These calculated values have been blurred a little, so none is exact

monoclinic HfO2 in P21/c, Si_Hf-Ta_Hf complex | approximate HSE06 | binding energy associated with Si_Hf(0) + Ta_Hf(+1) → Si_Hf–Ta_Hf(+1): 0.34 eV